La8GeO14 in P-3 was studied in an ML model of a calculation of effective masses (r2SCAN on HSE06's structure, without spin-orbit coupling), where its avg. m_h* equals 5.3 m₀. Within ML-r2SCAN+rVV10, monoclinic Cs5TlBr6 in C2/m is found to have a m_h of 8.1 m₀. Within ML-DFT (r2SCAN), rhombohedral Li7N2I in R3m is found to have a m_h of 5.0 m₀. Within ML-r2SCAN+rVV10, rhombohedral MgMnIn4S8 in R3m is found to have a m_h of 2.27 m₀. Within ML-r2SCAN+U, monoclinic CaBi2O4 in C2/m is found to have a m_h of 2.13 m₀. cubic K3VSe4 in I-43m was studied in ML-r2SCAN, averaged at 300 K, over all directions, where its avg. m_h* equals 1.28 m₀. orthorhombic RbCd2Cl5 in Cmcm was studied in ML-r2SCAN+rVV10, where its m_h equals 2.13 m₀. monoclinic Hf3TeO8 in P21/c was studied in ML-DFT (r2SCAN), where its m_h equals 3.03 m₀. Within ML-r2SCAN+rVV10, trigonal PbGe2I6 in P-31m is found to have a m_h of 1.04 m₀. Within ML-DFT (r2SCAN), monoclinic Mg3CaCu2O6 in Cm is found to have a m_h of 1.51 m₀. Within ML-DFT (r2SCAN), tetragonal Zn2OS in P4/nmm is found to have a m_h of 0.83 m₀. triclinic C10H9BrO2 in P-1 was studied in ML-r2SCAN+rVV10, where its m_h equals 7.0 m₀.